| crystal | symmetry | system | functional | remark | result |
|---|---|---|---|---|---|
| amorphous Hf51Al49 oxide | - | - | ML-r2SCAN | a learned potential made the glass | DC dielectric constant 14.2 |
| BeSnAs2 | I-42d | Fe on Sn's site, in the growth that favours it most | ML-r²SCAN with HSE06 band edges | further charges may be stable | defect formation energy E^f for a mid-gap Fermi level 1.09 eV |
| CaBa3SiN4 | No. 88 | gadolinium on the barium site, Δμ at the growth limit of lowest defect ΔHf | ML-r²SCAN with HSE06 band edges | further charges may be stable | defect formation energy E^f for a mid-gap Fermi level -0.18 eV |
| barium iron tantalate (Ba2FeTaO6) | No. 14 | barium diffusion via vacancies, ion charge: 2, path: the easiest | ML-HSE06 on a learned potential's paths | - | diffusion energy barrier 3.80 eV |
| Cd4TeSe3 | No. 25 | iron on the cadmium site | ML-DD-RSH-CAM | further charges may be stable | acceptor level (0/1-) above Ev 2.11 eV |
| CoNi | P63/mmc | (10-12) surface | ML-r2SCAN | - | E_surf 2.47 J/m2 |
| melt-quenched amorphous Ga–Ag–As–Se (7 at.% Ga, 6 at.% Ag, 28 at.% As and 59 at.% Se) | - | - | ML-r²SCAN+rVV10 | a learned potential made the glass | Young's modulus 20.5 GPa |
| C2H10CdBr4N2 | No. 14 | (100) surface, from the bulk band edges | ML-HSE06 | - | E_vac − E_VBM 7.25 eV |